formula & method & remark & work of interfacial separation [J/m2] \\
\hline
orthorhombic CsO(010) on top of rhombohedral Al2O3(0001) & ML-r2SCAN+rVV10 & this method failed a lab check & 1.5 \\